Estimates for ideal, clean interfaces

Within surrogate r2SCAN+rVV10, ZrB2(0001) grown on TiO2(101) (P4_2/mnm) (remark: this method failed a lab check: work of separation) is found to have an interfacial work of separation of 3.51 J/m².

ZnGa2Te4(100) grown on ThOTe(001) was studied in surrogate r2SCAN+rVV10, where its interfacial work of separation equals 0.21 J/m².